Rough figures, taken from calculations and perturbed at random

## GaAs, Si substituting for As adjacent to Mg substituting for Ga
approximate HSE06 results
(-2/-1) defect level below the bottom of the conduction band: 0.82 eV

## wurtzite GaN (P63mc), Ge on Ga's site next to Sn on Ga's site
approximate HSE06 results
remark: at or just beyond a band edge in HSE06
(0/+2) defect level above the top of the valence band: 3.69 eV

## monoclinic ZrO$_{2}$ (#14), migration of the Ta$_{Zr}$–Vac$_{Zr}$ pair, q = -3
approximate r2SCAN results
migration energy barrier along the [0 0 1] direction: 3.21 eV

## α-Al$_{2}$O$_{3}$ (#167), Zn substituting for Al adjacent to Ti substituting for Al
approximate HSE06 results
pair binding energy for Ti$_{Al}^{+1}$ + Zn$_{Al}^{+1}$ ⇌ (Ti$_{Al}$–Zn$_{Al}$)$^{+2}$ (positive = bound): -0.45 eV

## AlN, N vacancy defect adjacent to B substituting for Al
approximate HSE06 results
remark: B_Al–v_N(-3) can rearrange into a lower defect; B_Al–v_N can rearrange into a lower defect
(-3/-1) defect level above the top of the valence band: 4.89 eV

## beta-Ga$_{2}$O$_{3}$ (#12), Ti substituting for Ga adjacent to C substituting for O
approximate HSE06 results
remark: C_O–Ti_Ga(+6) has rearranged away from the named sites; C_O–Ti_Ga(+6) may not be converged; the host may rearrange around C_O–Ti_Ga(+6); C_O(+5) may not be converged
pair binding energy for Fermi level at the host's own trapped hole's level (positive = bound): -1.27 eV

## β-Si$_{3}$N$_{4}$, Si vacancy defect adjacent to P substituting for Si
approximate HSE06 results
remark: the host may rearrange around P_Si–v_Si(0); P_Si–v_Si can rearrange into a lower defect; v_Si can rearrange into a lower defect
pair binding energy for neutral pair from neutral constituents (positive = bound): 5.09 eV

## alpha-quartz SiO$_{2}$, interstitial Cu adjacent to Zr substituting for Si
approximate HSE06 results
pair binding energy for Zr$_{Si}^{0}$ + Cu$_{i}^{+1}$ ⇌ (Zr$_{Si}$–Cu$_{i}$)$^{+1}$ (positive = bound): 0.38 eV

## HfSiO4 (I41/amd), La on Hf's site next to P on Si's site
approximate HSE06 results
remark: La_Hf–P_Si(-4) has rearranged away from the named sites; some electrons of La_Hf–P_Si(-4) may be the host's own; La_Hf–P_Si(-4) may not be converged
(-4/-2) defect level below the bottom of the conduction band: 0.21 eV

## 4H-SiC (#186), vanadium substituting for Si adjacent to P substituting for C
approximate HSE06 results
pair binding energy for P$_{C}^{+1}$ + vanadium$_{Si}^{0}$ ⇌ (P$_{C}$–vanadium$_{Si}$)$^{+1}$ (positive = bound): 0.73 eV

## monoclinic HfO$_{2}$, interstitial Li adjacent to a Hf vacancy defect
approximate HSE06 results
remark: the host may rearrange around v_Hf–Li_i(+2); a lower state of v_Hf–Li_i(+2) may be missing; v_Hf(+1) can rearrange into a lower defect; the host may rearrange around v_Hf(+1); a lower state of v_Hf(+1) may be missing
pair binding energy for Vac$_{Hf}^{+1}$ + Li$_{i}^{+1}$ ⇌ (Vac$_{Hf}$–Li$_{i}$)$^{+2}$ (positive = bound): 1.68 eV

## HfZrO4 (Pc), Ga on Hf's site, an ordered alloy
approximate HSE06 results
remark: some electrons of Ga_Hf(-3) may be the host's own; the host may rearrange around Ga_Hf(-3)
(-3/-1) defect level above the top of the valence band: 5.87 eV

## A-La$_{2}$O$_{3}$, N substituting for O adjacent to Al substituting for La
approximate HSE06 results
(+2/+4) defect level above the top of the valence band: 1.92 eV

## Ge, migration of the N$_{Ge}$–Vac$_{Ge}$ pair, q = -2, unpaired electrons: 1
approximate HSE06 results
remark: The search reached its limit of time before it had tried every likely hop, so a lower path is likelier than usual; r2SCAN's barrier changed by +0.30 eV from the smaller supercell to the larger, so it may not be converged in the cell's size; At the lowest form or the saddle a carrier is only weakly bound, and spreads over much of the supercell
migration energy (E$_{m}$) for three-dimensional transport: 2.64 eV

## rhombohedral LaAlO$_{3}$ (#167), Al vacancy defect adjacent to F substituting for O
approximate HSE06 results
remark: the host may rearrange around F_O–v_Al(+2); the host may rearrange around v_Al(+1)
pair binding energy for F$_{O}^{+1}$ + Vac$_{Al}^{+1}$ ⇌ (F$_{O}$–Vac$_{Al}$)$^{+2}$ (positive = bound): 1.2 eV

## Si$_{2}$N$_{2}$O (#36), N-on-O antisite defect adjacent to F substituting for O
approximate HSE06 results
pair binding energy for F$_{O}^{+1}$ + N$_{O}^{-1}$ ⇌ (F$_{O}$–N$_{O}$)$^{0}$ (positive = bound): 0.73 eV

## 2H-MoS$_{2}$ (#194), S vacancy defect adjacent to Cl substituting for S
approximate HSE06 results
remark: Cl_S–v_S(+1) has its parts in two layers
pair binding energy for E$_{F}$ at the VBM (positive = bound): -0.08 eV

## zinc-blende SiGe (F-43m), B on Ge's site next to a vacancy of Ge, an ordered alloy
approximate HSE06 results
remark: B_Ge–v_Ge(-2) can rearrange into a lower defect; B_Ge–v_Ge(-3) can rearrange into a lower defect; at or just beyond a band edge in HSE06
(-3/-2) defect level below the bottom of the conduction band: 0.2 eV

## ZnO, Li substituting for Zn adjacent to Ag substituting for Zn
approximate HSE06 results
(-2/-1) defect level above the top of the valence band: 1.52 eV

## rutile TiO$_{2}$, Ti vacancy defect adjacent to an O vacancy defect
approximate HSE06 results
remark: sensitive to the host's soft mode
pair binding energy for E$_{F}$ at midgap (positive = bound): 1.01 eV

## bulk 2H-WSe$_{2}$ (#194), migration of the Pd interstitial, q = 0
approximate HSE06 results
migration barrier within the (0 0 1) plane: 0.64 eV

## Si, Bi on a lattice site
approximate HSE06 results
(0/+1) defect level above the top of the valence band: 1.37 eV

## diamond (C), Be on a lattice site adjacent to B on a lattice site
approximate HSE06 results
pair binding energy for E$_{F}$ at the VBM (positive = bound): 1.9 eV

## MgO (Fm-3m), Al on Mg's site next to a vacancy of Mg
approximate HSE06 results
pair binding energy for Al$_{Mg}^{+1}$ + Vac$_{Mg}^{0}$ ⇌ (Al$_{Mg}$–Vac$_{Mg}$)$^{+1}$ (positive = bound): 0.27 eV

## Pt, migration of the Al$_{Pt}$–Vac$_{Pt}$ pair
approximate r2SCAN results
migration energy (E$_{m}$) for three-dimensional transport: 1.16 eV

## BN (P63/mmc), C migration by the vacancy mechanism, hexagonal, on N's site, paired with a vacancy of N, charge 0
approximate r2SCAN results
migration energy (E$_{m}$) for three-dimensional transport: 5.84 eV

## GaP, Te substituting for P adjacent to O substituting for P
approximate HSE06 results
remark: the host may rearrange around O_P–Te_P(0)
pair binding energy for O$_{P}^{-1}$ + Te$_{P}^{+1}$ ⇌ (O$_{P}$–Te$_{P}$)$^{0}$ (positive = bound): 1.17 eV

## α-quartz GeO2 (P3121), N on O's site next to interstitial H
approximate HSE06 results
pair binding energy for neutral pair from neutral constituents (positive = bound): 4.81 eV

## ZrSiO4 (I41/amd), F on O's site next to N on O's site
approximate HSE06 results
remark: F_O–N_O(+5) may not be converged; the host may rearrange around F_O–N_O(+5)
(+2/+5) defect level above the top of the valence band: 0.9 eV

## ZnSe, migration of the H interstitial, q = -1
approximate r2SCAN results
migration energy (E$_{m}$) for three-dimensional transport: 1.46 eV

## zinc-blende InP (F-43m), Mg on In's site next to Sn on In's site
approximate HSE06 results
pair binding energy for Mg$_{In}^{-1}$ + Sn$_{In}^{+1}$ ⇌ (Mg$_{In}$–Sn$_{In}$)$^{0}$ (positive = bound): 0.27 eV

## tetragonal SnO, O vacancy defect adjacent to Ga substituting for Sn
approximate HSE06 results
pair binding energy for neutral pair from neutral constituents (positive = bound): -0.03 eV